Predictions of a model fitted to DFT for known or invented materials

| Formula | Space group | Functional | Remark | Result |
|---|---|---|---|---|
| C₇H₁₃BrOHfS | P1̄, #2 | ML-r²SCAN+rVV10 | - | estimated V(dE_g/dV) 0.73 eV |
| YScFe₄Si₃ | C2/m, #12 | ML-r2SCAN | - | longitudinal sound velocity 6.25 km/s |
| Ta₅GaAl₂ | I4/mcm, #140 | ML-r2SCAN | - | width of the hyperbolic region 0.000 eV |
| ErAu | Pnma, #62 | ML-r2SCAN | - | Young's modulus E 68 GPa |
| Pd₃Al₃Sn₂ | Cmcm, #63 | ML-r2SCAN | - | ε2 at 5 eV excluding the intraband (Drude) term 6.63 |
| BaAlSiH | P3m1 | ML-r2SCAN | - | hole effective mass along [001] 1.28 m_e |
| Mn₂FeNbO₆ | R3, #146 | ML-r²SCAN+U and HSE06 | - | highest shear-mode piezoelectric charge coefficient 26.1 pC/N |
| CdGd₄N₄ | P6̄m2, #187 | ML-r2SCAN | - | Q_LSP (−ε′/ε″) at 633 nm 0.00 |
| amorphous Sn74Ga13W13 oxide | - | ML-r²SCAN+rVV10 | a learned potential made the glass | average bond length 2.021 angstrom |
| PdVSe₃ | P3, #143 | ML-r²SCAN+rVV10 | - | highest magnetic moment on any atom 1.49 μB |
| Fm3̄m PtIn₂(110) on top of Fm3̄m K₂PdCl₆(111) | - | ML-r²SCAN+rVV10 with HSE06 band edges | this method failed a lab check | p-type Schottky barrier height 1.92 eV |
| Zr₄Ir₆Rh₃Au₃ | C222₁, #20 | ML-r2SCAN | - | elastic constant C66 122.7 GPa |